Predictions of a model fitted to DFT (not simulated directly)

(11-28)-oriented N4NbVZr2 surface (P6_3/mmc) by ML-r2SCAN → work function 3.26 eV
tetragonal SnO2(101) covered by monoclinic CoGe(100) by ML-r2SCAN+rVV10 (remark: this method failed a lab check) → work of separation 1.94 J/m²
Li3NaO8Sn3 (P-6) by ML-r2SCAN+rVV10 → shear modulus 57 GPa
Pd(001) on Sb2O3(100) (valentinite structure) by ML-r2SCAN+rVV10 with HSE06 band edges → electron barrier 1.63 eV
C4HfTi3 (Pm-3m) by ML-r2SCAN+rVV10 → predicted band gap 0.00 eV
Ag8O16Sr7Ti (R-3m) by ML-HSE06 → predicted band gap 0.00 eV
(0001)-oriented BClSe surface (P-3m1) by ML-r2SCAN+D4 → ionization potential 6.31 eV
Cs2NiO3 (Cmcm) by ML-r2SCAN+U → mean electron mass 6.2 electron masses
HLuSe (P-6m2) by ML-r2SCAN+rVV10 → energy of formation -1.56 eV per atom
WO3(010) with a Li(110) overlayer by ML-r2SCAN+rVV10 with HSE06 band edges → electron barrier -0.08 eV
K18BiP5 (P-6m2), P on K's site, in the growth that favours it most by ML-r2SCAN+rVV10 with HSE06 band edges (remark: further charges may be stable) → formation energy with Fermi level in mid gap 1.20 eV
Ag2BeS4Si (Pmn2_1), interstitial Ag (Ag_i) diffusion, ion charge: 1, path: the easiest by ML-HSE06 on a learned potential's paths → migration barrier 0.14 eV
melt-quenched amorphous La13Ni64Ta23 by ML-r2SCAN (remark: a learned potential made the glass; the modulus is about 15% above a fully relaxed glass's) → Young's modulus 90 GPa
Ni3Ga2S2 (R-3m), Ga and S on each other's sites, charge: 0 by ML-r2SCAN+rVV10 → energy to exchange two nearby atoms 1.89 eV
pyrochlore La2Zr2O7(110) covered by hexagonal WSe2(0001) by ML-r2SCAN+rVV10 (remark: this method failed a lab check) → work of separation 0.30 J/m²
BaGa2Ir3Mn2Ni (P4mm) by ML-r2SCAN → shear modulus 48.6 GPa